Predictions of a model fitted to DFT for real and hypothetical materials

When TiN(001)/Si-terminated CoSi(111) is calculated with ML-r²SCAN+rVV10 (remark: this method failed a lab check), the contact angle θ is 74 °.
When ZrTiCoMo2Ru [Imm2] is calculated with ML-r²SCAN, the Poisson's ratio (μ) is 0.346.